Surrogate-model predictions

{"formula": "cuprite Cu2O", "case": "interstitial B atoms [+3]", "xc": "surrogate r2SCAN", "kinetic barrier to long-range diffusion [eV]": 0.85}
{"formula": "ZrO2", "sg": "P42/nmc", "case": "interstitial Pd diffusion, tetragonal, charge 0", "xc": "estimated r2SCAN", "kinetic barrier to long-range diffusion [eV]": 1.41}
{"formula": "β-Si3N4", "case": "substitutional germanium on the silicon sublattice next to sodium substituting for silicon", "xc": "ML-estimated HSE06", "remark": "shallow levels aren't counted", "transition level above valence band (-2/-3) [eV]": 2.6}
{"formula": "ZnS", "case": "interstitially diffusing As, q = +3, zinc-blende", "xc": "ML-estimated HSE06", "diffusion barrier [eV]": 1.25}
{"formula": "monoclinic HfO2", "case": "N interstitial and one La atom in place of a host Hf atom on neighbouring sites", "xc": "ML-estimated HSE06", "energy gain upon La_Hf(-1) + N_i(-3) → La_Hf–N_i(-4) [eV]": -0.17}
{"formula": "cubic diamond (C)", "case": "Ag on the C sublattice with an interstitial F atom as its nearest neighbour", "xc": "ML-estimated HSE06", "remark": "shallow levels aren't counted", "thermodynamic charge transition level (0/-1) from the valence band [eV]": 1.86}
{"formula": "2H-WSe2", "case": "single Al atom replacing W with one Te atom in place of a host Se atom as its nearest neighbour", "xc": "estimated HSE06", "remark": "shallow levels aren't counted", "charge transition level (-2/-3) below the conduction band minimum [eV]": 0.41}
{"formula": "wurtzite ZnO", "case": "complex of a C atom occupying a Zn site and N at an O site", "xc": "ML-predicted HSE06", "binding energy at E_F = the valence band's top [eV]": 0.7}